Predictions of a model fitted to DFT for possibly hypothetical materials.

Ag2 Ge1 K2 O4 (space group No. 70)
functional: ML-r2SCAN
effective mass (holes): 2.33 mₑ

As4 In2 Sr3 (space group No. 81)
functional: ML-r2SCAN+rVV10
effective mass (holes): 0.39 mₑ

F14 Si16 Te4 (space group No. 2)
functional: ML-r2SCAN+rVV10
effective mass (holes): 0.84 mₑ

Ag2 K2 Np1 Se4 (space group No. 12)
functional: ML-r2SCAN+rVV10
effective mass (holes): 1.15 mₑ

Br7 Cs1 Sb2 (space group No. 2)
functional: ML-r2SCAN+rVV10
effective mass (holes): 3.6 mₑ

Ba4 F34 Pd1 S6 (space group No. 15)
functional: ML-r2SCAN+rVV10
effective mass (holes): 35 mₑ

As1 Ca2 O1 P1 Zn2 (space group No. 8)
functional: ML-r2SCAN
effective mass (holes): 0.46 mₑ

Ca4 O19 P6 (space group No. 2)
functional: ML-r2SCAN
effective mass (holes): 15.0 mₑ